ML-r2SCAN+rVV10 predicts that a hexagonal ZnO(0001)A/cubic KMgF₃(100) stack has a dipole potential step across the interface of 0.1 eV.
ML-r2SCAN+rVV10 and r2SCAN gives Mn₄GeSe₂ (C2/m) a binding energy E_pol of a hole polaron of 23 meV.
ML-r2SCAN+U gives Y2CoSnO6 (P21/c) a volume dependence of the magnetic moment, ∂ln m/∂ln V of 0.0.
ML-r2SCAN+U gives Na₂CuGaF₇ (P1) an E(VB) − E(VB−1) in the spin channel of the valence-band maximum of 0.75 eV.
ML-r2SCANh gives NaYVMoO₆ (P2₁) a predicted band-gap energy (incl. SOC) of 1.1 eV.
ML-r2SCAN+rVV10 and r2SCAN gives Ga₂TeS₂ (I4₁md) a frequency of the strongest IR mode of 304 cm^-1.
ML-r2SCAN+rVV10 gives SrClF (P4/nmm) a largest gap in the phonon spectrum of 17 cm^-1.
ML-r2SCAN shifted to the HSE06 gap predicts that Ba2PdUO6 (C2/m) has a long-wavelength refractive index of 2.2.
ML-r2SCAN+rVV10 gives Zn10H11NO2 (P21) a dE_g/dP of 1 meV/GPa.
ML-r2SCAN meta-GGA gives GaPaO₄ (P2/c) a Young's modulus of 191 GPa.
ML-r2SCAN meta-GGA predicts that ScHf₃F₁₅ (R3̄c) (for T = 300 K) has a median lifetime of heat-carrying phonons of 5 ps.
ML-r2SCAN meta-GGA predicts that BaPt₂As (R3̄m) has an ε_2 at 3 eV excluding the intraband (Drude) term of 6.8.
ML-r2SCAN meta-GGA predicts that RbAsF4 (P21/c) has a hole Fröhlich parameter α_h of 15.
ML-r2SCAN meta-GGA predicts that LaNbRu₂Sn₂ (P4mm) has an electronic DOS g(E_F) of 0.50 per eV per atom.
ML-r2SCAN meta-GGA gives Ag2Nb3Se6 (Pbcn) a density of states at the Fermi energy including spin-orbit interaction of 0.36 per eV per atom.
ML-r2SCAN meta-GGA gives IrBi₂ (Pnnm) a volume of 25 Å³ per atom.
ML-r2SCAN meta-GGA gives Co₃Rh₂AuMg₄ (Cmmm) an energy advantage of parallel spin alignment over the best alternative arrangement of -2 meV per magnetic atom.
ML-r2SCAN+rVV10 gives ZrTeSe (P3m1) a R(650 nm) of 52 %.
ML-r2SCAN meta-GGA predicts that K8In3Te8Pd (R3) has a r2SCAN E_g w/o SOC of 1.0 eV.
ML-r2SCAN meta-GGA predicts that Ca₂Pd₃ (Cmce) has an ε_2 at 0.75 eV excluding the intraband (Drude) term of 35.
ML-r2SCAN meta-GGA predicts that EuAg₂ZnSn (Cmm2) has an elastic constant C12 of 33 GPa.
ML-r2SCAN meta-GGA gives VZnNiMo₂Ir₂Pt (Pm) a solar absorptivity of the opaque material of 37 %.
ML-DD-RSH-CAM predicts that an antimony substitutional on tellurium (Sb_Te) in ordered AgIn₀.₅Ga₀.₅Te₂ (I4̄) (remark: further charges may be stable) has a (0/1-) CTL below the CBM of 1.0 eV.
ML-r2SCAN meta-GGA predicts that ZnB₄O₇ (Pmn2₁) has an average phonon frequency of 665 cm^-1.
ML-r2SCAN+rVV10 gives RbAgBr₂ (P4/nmm) a highest phonon frequency ω_max of 165 cm^-1.
ML-r2SCAN+rVV10 predicts that Li₃NdTe₃ (R3̄) has an energy difference between the first and second conduction bands of 0.1 eV.
ML-r2SCAN meta-GGA predicts that Nb₈In₇SbO₃₂ (Pnc2) has a conduction-band Fröhlich electron–phonon coupling constant of 4.
ML-r2SCAN meta-GGA gives ordered Mg₀.₇₅Zn₀.₂₅S (P2₁) an average phonon frequency of 238 cm^-1.
ML-r2SCAN meta-GGA gives Y₃Fe₄Si₁₂ (I4₁md) an inverse volume compressibility of 133 GPa.
ML-HSE06 hybrid DFT predicts that Na₂Pd(SO₄)₂ (0 1 1) (P1̄) (from the bulk band edges) has an electron affinity χ of 4.0 eV.
ML-r2SCAN meta-GGA predicts that CoPtSn₄ (P4/mmm) has an ε_2 at 1.5 eV excluding the intraband (Drude) term of 23.
ML-r2SCAN+rVV10 and r2SCAN gives BeCdSn₂As₄ (I4̄) a hole-polaron mass m_pol of 0.25 m₀.